Approximate values: calculated results with some random noise added.

The transition level above valence band (+1/0) that approximate PBE0 assigns to the aluminum–lithium complex (Al<sub>Si</sub>–Li<sub>i</sub>) in quartz (silica) (P3<sub>2</sub>21) is 0.6 eV.
At the approximate PBE0 level, the transition level above valence band (+1/0) for Lu on Hf's site in HfO2 (Pca21) (remark: the host may rearrange around Lu_Hf(+1)) is about 0.5 eV.
Based on approximate r2SCAN, the transition level above valence band (+2/+1) for the tin–vacancy complex (SnIn–VIn) in bixbyite indium oxide (Ia-3) (remark: the host may rearrange around Sn_In–v_In(+2); the host may rearrange around Sn_In–v_In(+1)) is estimated at about 0.18 eV.
[approximate HSE06] The transition level above valence band (0/-1) for the indium–vacancy pair (InSi–VSi) in diamond cubic silicon is about 0.87 eV.
The transition level above valence band (+1/0) that approximate r2SCAN assigns to the chlorine–oxygen complex (ClS–OS) in 2H-tungsten disulfide is about 0.92 eV.
Approximate HSE06 puts the transition level above valence band (-1/-2) for the strontium–lithium complex (Sr<sub>Hf</sub>–Li<sub>i</sub>) in monoclinic hafnium oxide (remark: at or just beyond a band edge in HSE06) at about 5.29 eV.
If you need the transition level above valence band (+1/0) for Ge on Zr's site next to Si on Zr's site in monoclinic ZrO2 (P21/c), approximate r2SCAN gives 0.38 eV.
The short answer is that the approximate PBE0 transition level above valence band (-5/-6) for the titanium–vacancy complex (TiHf–VHf) in hafnium oxide (HfO<sub>2</sub>) (Pca2<sub>1</sub>) (remark: Ti_Hf–v_Hf(-5) may not be converged; Ti_Hf–v_Hf(-6) may not be converged; Ti_Hf–v_Hf can rearrange into a lower defect) is 5.88 eV.
This section concerns a substitutional carbon impurity at the oxygen site (CO) in sapphire (alumina) (remark: C_O(+4) may not be converged), whose transition level above valence band (+4/+3) in approximate r2SCAN is 0.3 eV.
According to approximate PBE0, the transition level above valence band (+4/+3) for the germanium–nitrogen complex (GeZr–NO) in monoclinic zirconia equals 1.37 eV.
Using approximate HSE06, we find that the transition level above valence band (+1/0) for the boron–vacancy complex (BC–VC) in 3C-silicon carbide is 2.20 eV.
Here the transition level above valence band (+2/0) for Y on La's site next to interstitial O in hexagonal La2O3 (P-3m1) is given by approximate r2SCAN as 0.5 eV.
In the approximate PBE0 description of the fluorine–titanium complex (FO–TiZr) in monoclinic zirconia, the transition level above valence band (+1/0) is about 3.99 eV.
Approximate PBE0 transition level above valence band (0/-1) for the aluminum–vacancy complex (AlHf–VO) in HZO (HfZrO<sub>4</sub>) (Pc, long-range-ordered alloy): 4.6 eV.
Turning to the sulfur–nitrogen complex (S<sub>O</sub>–N<sub>i</sub>) in baddeleyite-type hafnium oxide (remark: S_O–N_i(+3) can rearrange into a lower defect; S_O–N_i(+1) can rearrange into a lower defect; S_O–N_i can rearrange into a lower defect; a level of S_O–N_i may be missing), the approximate PBE0 transition level above valence band (+3/+1) amounts to about 2.18 eV.
Within the approximate HSE06 approximation, the transition level above valence band (-1/-2) for the aluminum–titanium complex (AlHf–TiHf) in HZO (HfZrO<sub>4</sub>) (Pc, long-range-ordered alloy) (remark: Al_Hf–Ti_Hf can rearrange into a lower defect) takes the value about 4.18 eV.
Based on approximate HSE06, the transition level above valence band (-1/-2) for an aluminum vacancy (VAl) in 2H-aluminum nitride (remark: v_Al can rearrange into a lower defect) is estimated at about 2.45 eV.
The approximate PBE0 transition level above valence band (0/-1) for the boron–carbon complex (BAl–CN) in wurtzite aluminum nitride (P6<sub>3</sub>mc) is 2.22 eV.
